Surrogate-model predictions

{"formula": "monoclinic HfO2", "sg": "P21/c", "case": "P on Hf's site next to interstitial Cr", "xc": "ML-estimated HSE06", "remark": "shallow levels aren't counted", "transition level above valence band (-2/-3) [eV]": 5.07}
{"formula": "bixbyite indium(III) oxide", "case": "Sc_In–Mn_In center", "xc": "estimated HSE06", "remark": "shallow levels aren't counted", "transition level above valence band (+2/+1) [eV]": 0.53}
{"formula": "HZO", "sg": "Pc", "case": "Cᵢ–Ta_Hf center, ordered alloy", "xc": "ML-HSE06", "remark": "shallow levels aren't counted", "transition level above valence band (+5/+1) [eV]": 2.91}
{"formula": "4H-silicon carbide", "case": "Clᵢ–Sn_Si center", "xc": "surrogate HSE06", "remark": "shallow levels aren't counted", "transition level above valence band (+1/-1) [eV]": 2.3}
{"formula": "β-Si3N4", "sg": "P63/m", "case": "Y on Si's site next to interstitial H", "xc": "surrogate HSE06", "remark": "shallow levels aren't counted", "transition level above valence band (0/-2) [eV]": 4.15}
{"formula": "sapphire (aluminum oxide)", "case": "Ti_Al–Li_Al center", "xc": "ML-estimated HSE06", "remark": "shallow levels aren't counted", "transition level above valence band (0/-1) [eV]": 1.02}
{"formula": "wurtzite AlN", "sg": "P63mc", "case": "Ge on Al's site next to Na on Al's site", "xc": "ML-estimated HSE06", "remark": "shallow levels aren't counted", "transition level above valence band (+2/+1) [eV]": 0.03}
{"formula": "gallium nitride", "case": "Beᵢ–Te_N center", "xc": "ML-HSE06", "remark": "shallow levels aren't counted", "transition level above valence band (+3/+1) [eV]": 2.82}
{"formula": "C", "sg": "Fd-3m", "case": "Mg on C's site next to interstitial Ni", "xc": "surrogate HSE06", "remark": "shallow levels aren't counted", "transition level above valence band (0/-1) [eV]": 2.91}
{"formula": "beta-Ga2O3", "sg": "C2/m", "case": "interstitial Ga next to interstitial Na", "xc": "estimated HSE06", "remark": "shallow levels aren't counted", "transition level above valence band (+2/0) [eV]": 4.14}
{"formula": "monoclinic zirconium dioxide", "case": "Naᵢ–Fᵢ center", "xc": "surrogate HSE06", "remark": "shallow levels aren't counted", "transition level above valence band (+1/0) [eV]": 1.11}